Estimates, from a fitted model

# ML-estimated lattice parameter a [ångströms]; ML-estimated compression modulus [GPa]; ML-estimated Debye temperature [K]
hexagonal Sr3Cr0.98O0.02N3H0.22 (P63/m, hexagonal) | 8.73 63 322
RbPrZnAs2 (P-3m1) | 4.465 41 229
tetragonal Co2As2Ir (P4/nmm, tetragonal) | 4.025 170 299
TiPdZn (P-62m) | 5.543 140 313
hexagonal V2P0.68As0.32C (P63/mmc, hexagonal) | 3.117 220 668
Na3Nd14Nb6O36 (R-3c) | 8.83 130 407
SrZnGa (I4/mmm) | 4.572 41 243
hexagonal NdSiAu (P-62m, hexagonal) | 4.423 100 257
tetragonal BaMnBi0.9P0.1F (P4/nmm, tetragonal) | 4.507 43 209
tetragonal Al1.66Cu0.34Se1.9 (I-42d, tetragonal) | 7.60 52 265
hexagonal La7Cu3 (P63mc, hexagonal) | 9.12 33 161
cubic LiZrInS4 (Fd-3m, cubic) | 10.89 61 282
tetragonal HfVSi (P4/nmm, tetragonal) | 3.697 150 371
tetragonal Y2Ba2CS7 (P-421m, tetragonal) | 10.21 46 251
tetragonal MnPd5As (P4/mmm, tetragonal) | 3.917 150 265
cubic Pb(TeO4)2 (P213, cubic) | 6.86 100 386
hexagonal Ga2Mn3Ag9Se7 (P-6, hexagonal) | 10.13 56 176
trigonal Rb3NaNb2O6F2 (P-3m1, trigonal) | 4.908 51 313
V3PbSb (Pm-3m) | 4.716 100 255
hexagonal AgAsLa (P63/mmc, hexagonal) | 4.484 72 251
cubic InPt2Sm (Fm-3m, cubic) | 5.364 120 209
trigonal LiCdVI6 (P-31c, trigonal) | 6.85 17 126
cubic Sb3S4 (I-43d, cubic) | 7.55 24 202
rhombohedral IrC3 (R-3m, rhombohedral) | 3.686 210 411
tetragonal YbAs2Ru2 (I4/mmm, tetragonal) | 4.060 110 260
tetragonal Pr3Ni2B2C3 (I4/mmm, tetragonal) | 3.753 130 371
Ni3PbO (Pm-3m) | 4.054 140 241
tetragonal Na2Sn2MnSe6 (I4/mcm, tetragonal) | 7.68 24 167
PrNiPO (P4/nmm) | 3.993 110 310
cubic AgRb2InF6 (Fm-3m, cubic) | 8.28 47 239
In0.25Rb0.75CoNi6 (R-3) | 5.351 120 333
cubic CrNiBi (F-43m, cubic) | 6.66 100 236